In place of calculations or measurements, all entries below give a machine-learned model's estimate of what the named method would yield. Some random noise has been added.

The predicted binding energy (positive if they attract) (between neutral defects) for the Co_Zn–Fe_Zn complex in zinc-blende ZnSe, using estimated hybrid DFT (HSE06), is about 1.2 eV.
Method: estimated hybrid DFT (HSE06); property: association energy (energy cost of separating the pair) for neutral defects; structure: the complex formed by interstitial Sc and N substituting for Se (Sc_i–N_Se) in 2H-WSe2; value: 2.6 eV.
For the Fe_Ge–N_O complex in quartz-type GeO2, the estimated hybrid DFT (HSE06) binding energy (positive if they attract) (between neutral defects) is about 2.1 eV.
For an yttrium–nickel defect pair (Y_Sn–Ni_Sn) in rutile SnO₂, the estimated hybrid DFT (HSE06) binding energy (positive if they attract) (between neutral defects) is 0.4 eV.
Based on estimated hybrid DFT (HSE06), the binding energy (positive if they attract) (between neutral defects) for the $\mathrm{Cl_{F}}$–$\mathrm{Pd_{Ca}}$ center in cubic CaF$_2$ is estimated at about 1.0 eV.
Evaluating the binding energy Eb for neutral defects (positive = bound) for Mn on C's site next to interstitial Hf in diamond (C) with estimated hybrid DFT (HSE06) gives about 7.0 eV.
Our estimated hybrid DFT (HSE06) estimate of the binding energy (neutral pair from neutral constituents, isolated defects minus complex) for the Co_i–O_i complex in 2H-MoS2 is 0.68 eV.
Estimated hybrid DFT (HSE06) | Nb on Al's site next to Si on O's site in rhombohedral LaAlO3 (R-3c) | binding energy of the complex (positive = bound) for neutral pair from neutral constituents | 3.83 eV
The estimated hybrid DFT (HSE06) result for the binding energy of the complex (neutral defects, > 0 is attractive) of a manganese dopant on an aluminum site paired with the iron interstitial in B3 AlAs is 1.3 eV.
Entry for a pair made of an aluminum monovacancy and a selenium dopant on an oxygen site in alpha-Al2O3 (R-3c): estimated hybrid DFT (HSE06) pairing energy for neutral defects (energy released on pairing) = 4.11 eV.
The short answer is that the estimated hybrid DFT (HSE06) binding energy Eb for neutral defects (positive if bound) for a vacancy–Hf defect pair (V_O–Hf_Sn) in rutile SnO₂ (P4₂/mnm) is 0.1 eV.
